Approximate values: calculated results with some random noise added.

System: the Se vacancy adjacent to interstitial H in zinc-blende ZnSe (#216); functional: approximate HSE06; pair binding energy (neutral defects, positive means attraction): 1.9 eV.
Within the approximate r2SCAN with HSE06 band edges approximation, the p-SBH for a film of NbRh3 on Ge (110) (remark: this method failed its lab check) takes the value 0.19 eV.
The approximate r2SCAN+rVV10 with HSE06 band edges result for the electron barrier from Ba3In2O6 into InGaO3 of the InGaO3 (11-20)/Ba3In2O6 (001) heterojunction is about 1.32 eV.
What does approximate r2SCAN+rVV10 with HSE06 band edges give for the electron barrier from MoSe2 into WSSe of WSSe on MoSe2? 0.83 eV.
In approximate HSE06, the pair binding energy (neutral defects, positive means attraction) associated with a B substitutional on Si adjacent to a P substitutional on Si in 3C-SiC is about 1.44 eV.
